formula  symmetry  system  functional  remark  result
Pb4O3Se  P-43m  -  ML-G0W0 with spin-orbit coupling  -  estimated band gap 1.8 eV
CaSbTe2  #123  (112) surface plane  ML-rev-vdW-DF2  -  work function 4.1 eV
Zn(0001) contact to WSe2 monolayer  -  -  ML-r²SCAN+rVV10  -  unrelaxed work of separation 0.4 J/m²
interface of Al0.0625Ga0.9375As0.375P0.625 with In0.5625Al0.4375P grown on GaAs(001)  -  -  ML-HSE06 with spin–orbit coupling  this method failed a lab check  hole barrier from the first layer into the second 0.5 eV
Ba2La2SnSb2Pt2  P3m1  -  ML-r²SCAN+rVV10  -  estimated band gap 0.0 eV
Ag3NbS4  #31  interstitial H atom  ML-DD-RSH-CAM  further charges may be stable  transition level above valence band (+1/0) 1.6 eV
Mg10As5Ir25W4C6  P-3m1  (0001) surface  an ML model of the study of adsorption in HSE06 (starting from r²SCAN's structures)  -  adsorption energy of CO by HSE06 -1.3 eV
Ba2SrAs2  #36  -  ML-r²SCAN and r²SCAN+rVV10  -  static dielectric constant 16